# Surrogate-model predictions for real and hypothetical materials (not first-principles results)

ML-r²SCAN run on CuTa deposited on a-HfO2 (remark: a learned potential made the glass; this method failed a lab check) finished: effective workfunction Φ_eff = 3.87 eV